formula, space group, case, functional, remark, result
KRb5LiCa2Cl11, P-1, -, ML-r²SCAN and r²SCAN+rVV10, -, εs 6.5
bismuth disulfide (BiS2), C2/m, -, ML-r²SCAN+rVV10, -, "lattice contribution to the thermal conductivity at 300 K (directional average, single isotope per element, r2SCAN + BTE) 1.9 W/(m·K)"
La2Au16Ag, R3m, -, ML-r²SCAN, -, shear modulus μ 21 GPa
Pnma InSbS3(001) on C2/c BiVO4(010), -, -, ML-r²SCAN+rVV10 with HSE06 band edges, -, VBO (InSbS3 − BiVO4) 1.2 eV
Hf3AlN(021) [Cmcm] covered by Ru(0001) [P63/mmc], -, -, ML-r²SCAN+rVV10, this method failed a lab check, work of interfacial separation 4.9 J m⁻²
AgCuIn2S4, I-42m, Mg on In's site, ML-r²SCAN with HSE06 band edges, further charges may be stable, charge-state transition level (0/-) referenced to the VBM 0.1 eV
silver (Ag), -, Si in dilute solid solution, ML-r²SCAN, -, solution energy relative to the elemental solute 0.9 eV
ScNiSi in contact with Ga2AsSb(110), -, -, ML-r²SCAN, -, interfacial energy σ 0.5 J m⁻²
Hf2Nb2Cu5NiO16, P-1, -, ML-r²SCAN+U and HSE06, -, εs 29
amorphous Zr30Ni26La24Ti20 oxide, -, -, ML-r²SCAN+rVV10, a learned potential made the glass, E_form -3.3 eV atom⁻¹
Se43Si24Ge17S16 glass, -, -, an ML model of a learned potential, -, specific mass 3.2 g/cm3
Cr3CuC, Pm-3m, -, ML-r²SCAN, -, estimated band gap 0.0 eV
DyIr2Au3, F-43m, -, ML-r²SCAN, 4f levels left out, estimated band gap 0.0 eV
LiScSe2, P63/mmc, -, ML-r²SCAN, -, ion-clamped dielectric constant 7.0
BaAgPdF6, P1, -, ML-HSE06, -, estimated band gap 2.6 eV
"RbDyO2(0001) [R-3m]/CuInSe2(110) [I-42d] heterointerface, coincidence cell 2", -, -, ML-r²SCAN+rVV10 with HSE06 band edges, 4f levels left out, VBO (RbDyO2 − CuInSe2) 0.3 eV